Calculated results with some random noise added

Crystal	Symmetry	Case	Theory	Result
ordered Hf0.5Zr0.5O2	Pc	vacancy–tantalum defect pair (Va_O–Ta_Hf), ordered alloy structure	approximate HSE06	transition level above valence band (+1/0) 4.66 eV
α-quartz SiO2	-	vacancy–magnesium defect pair (Va_O–Mg_Si)	approximate HSE06	transition level above valence band (0/-1) 5.07 eV
HfO2	Pca21	Si on Hf's site next to Ta on Hf's site	approximate HSE06	transition level above valence band (+1/-1) 4.86 eV